LaHfSn [P4/nmm] by ML-r²SCAN -> C13 38 GPa
rhombohedral MgV4Zn2Al [R-3m] by ML-r²SCAN -> C13 37 GPa
orthorhombic Rb4AcYPu2O12 [Immm] by ML-r2SCAN+U -> C13 57 GPa
monoclinic Mg8AlGa2 [C2/m] by ML-r²SCAN -> C13 28 GPa
hexagonal Tl4Ge5Te3Se5 [P6_3/m] by ML-r2SCAN+rVV10 -> C13 15 GPa
tetragonal Ru3Ir [I4/mmm] by ML-r²SCAN -> C13 210 GPa
orthorhombic InFe2Co2PtAu2 [Pmmm] by ML-r²SCAN -> C13 121 GPa
hexagonal CaY2Ni6 [P6/mmm] by ML-r²SCAN -> C13 65 GPa
tetragonal CaCuRh2 [P4/mmm] by ML-r²SCAN -> C13 95 GPa
LiSc4Ta8Ga5C4 [P-6m2] by ML-r²SCAN -> C13 80 GPa
triclinic Au13Al2 [P-1] by ML-r²SCAN -> C13 126 GPa
tetragonal CaZrAg2 [P4/mmm] by ML-r²SCAN -> C13 53 GPa
monoclinic Ca2PtP2 [C2/m] by ML-r2SCAN+rVV10 -> C13 45 GPa
hexagonal RbYbS2 [P6_3/mmc] by ML-r2SCAN+rVV10 -> C13 26 GPa
rhombohedral AuNi2AsO6 [R3] by ML-r2SCAN+U -> C13 123 GPa
orthorhombic Sr3Co3Ag4Rh [Immm] by ML-r²SCAN -> C13 43 GPa
Y3RhAl3Ga2 [P-62m] by ML-r²SCAN -> C13 63 GPa
monoclinic Ge2CaAg2 [P2_1] by ML-r²SCAN -> C13 51 GPa
trigonal PbZnMnF6 [P312] by ML-r2SCAN+U -> C13 60 GPa
monoclinic ZnCr6O16 [P2/m] by ML-r2SCAN+U -> C13 29 GPa
tetragonal HfIrPtRh [I4/mmm] by ML-r²SCAN -> C13 197 GPa
rhombohedral Zr20SiSb2As3P12 [R3m] by ML-r²SCAN -> C13 88 GPa
tetragonal Sr4CaFe2O6Se2 [P-4m2] by ML-r²SCAN -> C13 43 GPa
CaCo2SnC [Cmcm] by ML-r²SCAN -> C13 79 GPa